Estimated by a model fitted to DFT

Calculations on M-LiTa₃O₈(110)/cubic Rb₂SnCl₆(110) with ML-r²SCAN+rVV10 yield an ideal work of separation (W_sep) of 0.3 J/m2. With ML-r²SCAN+rVV10, we obtain for orthorhombic Cs₂P₃(001)/tetragonal TeO₂(100) an ideal work of separation (W_sep) of 0.6 J/m2. With ML-r²SCAN+rVV10, we obtain for orthorhombic PtGe₂(110)/rhombohedral NaHoS₂(101̄4) (remark: this method failed a lab check: work of separation) an ideal work of separation (W_sep) of 0.7 J/m2. With ML-r²SCAN+rVV10, we obtain for I4/mcm Zr2Si(101) on Pm-3m TmAu(111) an ideal work of separation (W_sep) of 2.8 J/m2. With ML-r²SCAN+rVV10, we obtain for trigonal Ag₂F(011̄1)/cubic YPt₃(110) an ideal work of separation (W_sep) of 2.2 J/m2. With ML-r²SCAN+rVV10, we obtain for P-3m1 Ge2As2Te5(0001) on P63/mmc Na3Sb(0001) an ideal work of separation (W_sep) of 0.5 J/m2. With ML-r²SCAN+rVV10, we obtain for tetragonal FeF₂(101)/trigonal BaSb₂O₆(112̄0) an ideal work of separation (W_sep) of 1 J/m2. With ML-r²SCAN+rVV10, we obtain for tetragonal Si₃Ge(210) [diamond structure (310)]/tetragonal Cu₂CdGeSe₄(001) an ideal work of separation (W_sep) of 0.9 J/m2. Calculations on hexagonal CdS(101̄0)/orthorhombic K₂PtS₂(011) with ML-r²SCAN+rVV10 yield an ideal work of separation (W_sep) of 0.5 J/m2. With ML-r²SCAN+rVV10, we obtain for cubic Ir(111)/monoclinic MoO₂(101̄) an ideal work of separation (W_sep) of 2.5 J/m2. Calculations on TaN(101̄1) (P6̄m2)/D0a TaNi₃(010) with ML-r²SCAN+rVV10 yield an ideal work of separation (W_sep) of 4.7 J/m2. Calculations on Fm-3m YH2(111) on Pm-3n Nb3Pt(111) with ML-r²SCAN+rVV10 yield an ideal work of separation (W_sep) of 2.7 J/m2. With ML-r²SCAN+rVV10, we obtain for trigonal SrZn₂P₂(0001)/rhombohedral Ag₃AsSe₃(112̄0) an ideal work of separation (W_sep) of 0.7 J/m2. With ML-r²SCAN+rVV10, we obtain for TiN(110) covered by Pt₃Sn(111) (remark: this method has passed no lab check, and failed one on pairs that react) a separation work of 3.2 J/m2. Calculations on hexagonal Co(0001)/orthorhombic TiGe₂(111) with ML-r²SCAN+rVV10 yield an ideal work of separation (W_sep) of 2.9 J/m2. With ML-r²SCAN+rVV10, we obtain for I4/mcm Pt3Ge(101) on F-43m InSb(111)A (remark: this method failed a lab check: work of separation) an ideal work of separation (W_sep) of 1.7 J/m2. With ML-r²SCAN+rVV10, we obtain for P42/mnm Ti2N(110) on P4/mmm TiAl(110) an ideal work of separation (W_sep) of 3.2 J/m2. With ML-r²SCAN+rVV10, we obtain for cubic FeRh(100)/tetragonal SnO₂(100) (remark: this method failed a lab check: work of separation) an ideal work of separation (W_sep) of 3 J/m2. Calculations on Bi(0001) on BaO(001) (rock salt structure) with ML-r²SCAN+rVV10 (remark: this method failed a lab check: a work of adhesion's change between two substrates) yield a separation work of 0.4 J/m2. With ML-r²SCAN+rVV10, we obtain for orthorhombic SrNbO₃(010)/cubic SiGe(110) (remark: this method failed a lab check: work of separation) an ideal work of separation (W_sep) of 1.6 J/m2. With ML-r²SCAN+rVV10, we obtain for α-Po(100)/L21 Co₂FeAl(110) an ideal work of separation (W_sep) of 1.7 J/m2. Calculations on Cmcm Nb2B3(010) on Im-3m V(110) with ML-r²SCAN+rVV10 yield an ideal work of separation (W_sep) of 4.5 J/m2. Calculations on hexagonal PtSn(101̄1)/orthorhombic Ag₂GeS₃(100) with ML-r²SCAN+rVV10 (remark: this method failed a lab check: work of separation) yield an ideal work of separation (W_sep) of 1.1 J/m2. Calculations on tetragonal CoPt(001)/cubic LaPb₃(100) with ML-r²SCAN+rVV10 yield an ideal work of separation (W_sep) of 2.9 J/m2. Calculations on hexagonal GaN(112̄0)/tetragonal Sr₂ZnN₂(001) with ML-r²SCAN+rVV10 yield an ideal work of separation (W_sep) of 2.1 J/m2. With ML-r²SCAN+rVV10, we obtain for rhombohedral B₁₃C₂(011̄2)/hexagonal Ti₅Si₃(101̄0) an ideal work of separation (W_sep) of 4.7 J/m2. With ML-r²SCAN+rVV10, we obtain for Pm-3m Ca3SnO(110) on Fm-3m KH(110) an ideal work of separation (W_sep) of 0.7 J/m2. Calculations on monoclinic Co₂Al₉(101)/SnSe(100) (Pnma) with ML-r²SCAN+rVV10 (remark: this method failed a lab check: work of separation) yield an ideal work of separation (W_sep) of 1.3 J/m2. With ML-r²SCAN+rVV10, we obtain for monoclinic CuAl(112̄)/cubic CdF₂(110) (remark: this method failed a lab check: work of separation) an ideal work of separation (W_sep) of 1.4 J/m2. Calculations on OsB₂(110) covered by Ti(0001) with ML-r²SCAN+rVV10 (remark: this method has passed no lab check, and failed one on pairs that react) yield a separation work of 5.5 J/m2. With ML-r²SCAN+rVV10, we obtain for monoclinic MoO₂(100)/ε-GaSe(0001) (remark: this method failed a lab check: work of separation) an ideal work of separation (W_sep) of 0.3 J/m2. With ML-r²SCAN+rVV10, we obtain for fcc Au(110)/cubic BaSnO₃(110) (remark: this method failed a lab check: work of separation) an ideal work of separation (W_sep) of 1.2 J/m2.